Learned estimates of DFT results (not first-principles results).

Na₃InBr₆ (P3̄1c, #163) was studied in ML-r2SCAN+rVV10, where its hole effective mass mp* equals 5 m_0.
Within ML-r2SCAN+rVV10, the (101̄4) surface plane of CsGeH₃ (R3m, #160) is found to have an E_surf of 0.2 J m⁻².
amorphous phosphorus-tellurium-selenium (10 at.% P, 80 at.% Te and 10 at.% Se) was studied in ML-r2SCAN with HSE06's shift (remark: a learned potential made the glass; this method failed a lab check), where its predicted optical band gap (Tauc) equals 0.5 eV.
Ru₂AgGe (Fm3̄m, #225) was studied in ML-r²SCAN, where its predicted energy band gap equals 0.0 eV.
Within ML-r2SCAN+rVV10, amorphous Li₀.₃₇Hf₀.₃₄Al₀.₁₈La₀.₁₁Ox (remark: a learned potential made the glass) is found to have a modulus of elasticity in tension of 109 GPa.
Within ML-r²SCAN, the (211) surface plane of W₄AlSi₃ (I4/mcm, #140) is found to have an E_surf of 2.3 J m⁻².
Within ML-r²SCAN, Sr₂TaAu₃Al₄ (P4̄m2, #115) is found to have a plasma frequency of 3.4 eV.
Within ML-r2SCAN+rVV10, AlAsS (P213) is found to have a bulk modulus K of 91 GPa.
Within ML-HSE06, Zn₂B₂O₅ (Pmna, #53) is found to have a predicted energy band gap of 5.2 eV.
CdPbSe2 (Pna21) (at 300 K) was studied in ML-r2SCAN+rVV10, where its isotope-pure lattice thermal conductivity (LTC) equals 0.8 W/(m K).
La₅Nb₂SnIrS₁₅ (P1, #1) was studied in ML-r²SCAN, where its total (electronic + ionic) dielectric constant equals 21.
Within ML-r²SCAN, the (0001) surface plane of ErLuO₂F₂ (R3̄m, #166) (remark: 4f levels left out) is found to have an ionization energy of 6.7 eV.